Predictions of a model fitted to DFT for known or invented materials (not simulated directly)

## LaNiO3 (P4/mbm)
ML-r2SCAN+U+rVV10 results
reflectivity (650 nm): 20.2 %

## Y2Ta3AgIn4 (P-4m2, No. 115)
ML-DFT (r2SCAN) results
minimum plasma frequency: 1.75 eV